crystal & symmetry & case & theory & remark & result \\
\hline
tetragonal Mn$_3$N$_2$ & I4/mmm & - & ML-DFT-r2SCAN & - & mean linear thermal expansion at 300 K 10.0 ppm/K \\
barium hexafluorogermanate (01$\bar{1}$2) (R$\bar{3}$m) with a ruthenium dioxide (100) (P4$_2$/mnm) overlayer, coincidence cell 2 & - & - & ML-r2SCAN+rVV10 & this method failed a lab check & work of separation 0.56 J/m² \\
trigonal Ba$_4$CaCu$_6$Mo$_2$O$_{18}$Pa$_3$ & P3m1 & - & ML-DFT-HSE06 & - & estimated band gap 0.73 eV \\
Ti$_3$Sb on a germanium (001) substrate & - & - & ML-r2SCAN with HSE06 band edges & this method failed a lab check & electron barrier 0.49 eV \\
cubic OSTi & P2$_1$3 & missing sulfur atom & ML-r2SCAN with HSE06 band edges & further charges may be stable & transition level above valence band (+1/0) 2.21 eV \\
triclinic Cu$_8$Hf$_3$Li$_4$Mg(01$\bar{1}$) slab & P1 & - & ML-RPBE & - & adsorption energy of HCOO by RPBE -3.02 eV \\
orthorhombic Ca$_2$S$_4$Sn(010) slab & Ama2 & from the bulk band edges & ML-DFT-HSE06 & - & ionization energy 5.85 eV \\
hexagonal CdNaSb & P6$_3$/mmc & - & ML-DFT-r2SCAN & without LO-TO splitting & top optical phonon 177 cm-1 \\